| Formula | Space group | Case | Functional | Surface energy per unit area [J/m2] |
|---|---|---|---|---|
| MnInF6 | P-1 | (100) surface | ML-r2SCAN+U | 0.47 |
| orthorhombic VMn$_2$Si$_4$(1 1 2) surface | Immm | - | ML-r²SCAN | 1.77 |